Mg₆ZnSb [No. 38] by ML-r2SCAN (remark: without LO-TO splitting) => highest Γ-point phonon frequency 273 cm⁻¹
stannous chlorofluoride [No. 19] by ML-r2SCAN (remark: without LO-TO splitting) => highest Γ-point phonon frequency 391 cm⁻¹
La2ZrSc3InSe11 [Immm] by ML-HSEsol (remark: without LO-TO splitting) => highest Γ-point phonon frequency 284 cm⁻¹
RbKMnS₃ [No. 2] by ML-r2SCAN+rVV10 (remark: without LO-TO splitting) => highest Γ-point phonon frequency 413 cm⁻¹
Tl4Y2O9 [P-3c1] by ML-r2SCAN+U (remark: without LO-TO splitting) => highest Γ-point phonon frequency 582 cm⁻¹
LaY₂Be₂Fe₄Ge₆ [No. 99] by ML-r2SCAN (remark: without LO-TO splitting) => highest Γ-point phonon frequency 446 cm⁻¹
MnCo₃O₈ [No. 2] by ML-PBEsol+U (remark: without LO-TO splitting) => highest Γ-point phonon frequency 735 cm⁻¹
Ga₄SiSe₇ [No. 7] by ML-r2SCAN+rVV10 (remark: without LO-TO splitting) => highest Γ-point phonon frequency 385 cm⁻¹
Mg3W2O9 [C2/c] by ML-r2SCAN (remark: without LO-TO splitting) => highest Γ-point phonon frequency 945 cm⁻¹
C₂₆H₂₂CuN₈O₁₂ [No. 2] by ML-r2SCAN (remark: without LO-TO splitting) => highest Γ-point phonon frequency 3517 cm⁻¹
Ca₃Mg₉Ge₃Mo₂N₁₆ [No. 1] by ML-r2SCANh (remark: without LO-TO splitting) => highest Γ-point phonon frequency 889 cm⁻¹
ZnBe₄S₅ [No. 82] by ML-r2SCAN+rVV10 (remark: without LO-TO splitting) => highest Γ-point phonon frequency 616 cm⁻¹